Machine-learned estimates follow: all values approximate what the named method would give, and none is a calculation or measurement. Some random noise has been added.

With estimated r2SCAN+rVV10, the work of adhesion (energy per area to part the interface into relaxed surfaces, leaving the impurity where the energy is lower) for Mo(110) bonded to BaO-ended cubic perovskite-type BaTiO3(001) with 12.6 O atoms per square nanometre in between (remark: this method failed a lab check: a work of adhesion's change between two substrates) is 1.3 J/m2.
What does estimated r2SCAN give for the minimum segregation energy (interface minus semiconductor interior, at the most favourable site) of an interface between NbNi3 (relaxed from COD 1522733) and Si(001) containing an extra Zr atom between lattice sites (remark: an idealized interface)? about -2.7 eV.
With exchange and correlation described by estimated HSE06, the vacancy-dopant cluster binding energy (amount by which the neutral cluster lies below all its isolated neutral parts) for the Bi2Sn2V cluster in Si (Fd-3m) is 4.8 eV.
Estimated r2SCAN+rVV10 predicts the work of separation (relaxed, with the impurity staying on whichever surface gives the lower energy) for paratellurite-type TeO2(101) covered first with 4.6 P atoms per square nanometre and then with Pt(001) (remark: this method failed a lab check: a work of adhesion's change between two substrates) to be about 0.74 J/m².
With exchange and correlation described by estimated r2SCAN+rVV10, the work of separation for an interface holding S at a coverage of 1 ML between Mg(0001) and rock salt-type ZrC(001) (remark: this method has passed no lab check, and failed one on pairs that react) is 0.9 J/m2.
Using estimated HSE06, we find that the incremental interstitial binding energy for an extra vanadium atom between lattice sites attached to a vacancy with two Be on neighbouring lattice sites in germanium (remark: all defects neutral) is 2.7 eV.
For a single Bi atom replacing Ge where Ru2Si meets Ge(111) (remark: an idealized interface), the interface segregation energy (lowest-energy interface site minus semiconductor bulk site) at the estimated r2SCAN level of theory is -1.35 eV.
